ML estimates for known or invented materials (not calculations)

Pm2TlTe(100) slab [Cmcm, no. 63] by ML-r²SCAN -> work function Φ 3.31 eV